According to ML-DFT-HSE06, FeGe(PuO3)2 (P-1, #2) has an electronic permittivity of 4.9.
At the ML-DFT-r2SCAN level, BaSn2I6 (P-31m, #162) shows a bulk modulus of 13 GPa.
According to ML-r²SCAN+rVV10 with HSE06 band edges, the CaSnO3(001) (Pnma)/AlAs(100) (F-43m) interface has a valence offset (film less substrate) of -3.0 eV.
At the ML-DFT-r2SCAN level, the interface between crystalline PtTc and a-HfO2, with 2 interfacial O atoms per nm² (remark: a learned potential made the glass) shows a unrelaxed work of separation of 2.3 J/m².
At the ML-DFT-r2SCAN level, Li2MgGeS4 (210) (Pmn21, #31) shows an ionization potential of 6.3 eV.
At the ML-r²SCAN+rVV10 level, SiTe2(0001) (P-3m1) grown on Ca3PN(110) (Pm-3m) (remark: this method failed a lab check) shows a work of separation of 0.9 J/m².
According to ML-r²SCAN+rVV10, CdSb2I2 (02-21) (R-3m, #166) has an ionization potential of 5.2 eV.
At the ML-DFT-r2SCAN level, Sr2InBe2 (Cmmm, #65) shows a bulk modulus of 32 GPa.